Machine-learning estimates, not calculations

With ML-predicted HSE06, we obtain for the (F_i–F_Ge) defect complex in Ge (remark: shallow levels aren't counted) a (2+/0) transition level above the valence band of 0.48 eV. With ML-HSE06, we obtain for the (K_i–N_Ge) defect complex in zinc blende Si0.5Ge0.5 (an ordered alloy) a complex binding energy (neutral pair from neutral constituents, positive = bound) of 1.33 eV. With surrogate HSE06, we obtain for the (In_Sn–Ag_Sn) defect complex in α-SnO in P4/nmm a complex binding energy ((Ag_Sn-In_Sn)′′ from Ag_Sn′ + In_Sn′, positive = bound) of -0.21 eV. Calculations on the (O_i–Ag_Hf) defect complex in polar orthorhombic HfO2 in Pca2_1 with surrogate HSE06 yield a complex binding energy ((Ag_Hf-O_i)′′′′′ from Ag_Hf′′′ + O_i′′, positive = bound) of -0.21 eV. Calculations on the (Se_S–Re_W) defect complex in 2H-WS2 in P6_3/mmc with ML-predicted HSE06 (remark: shallow levels aren't counted) yield a (+/0) donor level above the valence band of 1.02 eV. With surrogate HSE06, we obtain for the (Li_i–Cl_O) defect complex in alpha-Al2O3 a complex binding energy (EF at the VBM, positive = bound) of -0.19 eV. With surrogate HSE06, we obtain for S migration by the vacancy mechanism in ZnTe in F-43m (zinc-blende, on Te's site, paired with a vacancy of Te, charge +2) a migration barrier of 1.44 eV. Calculations on the (Li_Sc–B_Sc) defect complex in cubic Sc2O3 with surrogate HSE06 (remark: shallow levels aren't counted) yield a (-/2-) double acceptor level above the valence band of 1.55 eV.